At the ML-r²SCAN and r²SCAN+rVV10 level, La<sub>4</sub>N<sub>2</sub>Se<sub>2</sub>S (space group P2<sub>1</sub>, No. 4) shows a static dielectric constant of 19.1.

At the ML-r²SCAN level, Sr3Nd4O9 (space group P-1) shows a static dielectric constant of 21.2.

At the ML-HSE level, Ca<sub>2</sub>Be<sub>2</sub>(SiAs<sub>2</sub>)As<sub>2</sub> (space group Pnma, No. 62) shows a static dielectric constant of 15.8.

At the ML-r²SCAN level, SrZnTi<sub>2</sub>Te<sub>6</sub> (space group C2/c, No. 15) shows a static dielectric constant of 19.4.

According to ML-r²SCAN, Nd<sub>2</sub>O<sub>2</sub>Te (space group Ccce, No. 68) has a static dielectric constant of 17.6.

At the ML-HSE level, ErSbO<sub>4</sub> (space group Imm2, No. 44) shows a static dielectric constant of 15.1.

According to ML-r²SCAN, Ni<sub>2</sub>ScNbO<sub>6</sub> (space group R3, No. 146) has a static dielectric constant of 19.5.

According to ML-r²SCAN, Y<sub>2</sub>OS<sub>2</sub> (space group P2<sub>1</sub>/c, No. 14) has a static dielectric constant of 16.3.